Compound, Symmetry, Method, Energy of formation [eV/atom]
Al20Fe15Co2Rh3, I4/mmm, ML-r2SCAN meta-GGA, -0.37
CaLa4Mn2ZnO12, C2/c, ML-r2SCAN+U, -3.05